Within ML-HSE06+SOC, AlAs/In0.4375Al0.375Ga0.1875As on In0.25Ga0.75As(001) (remark: this method failed a lab check) is found to have a conduction band step from AlAs to In$_{0.4375}$Al$_{0.375}$Ga$_{0.1875}$As of -0.2 eV.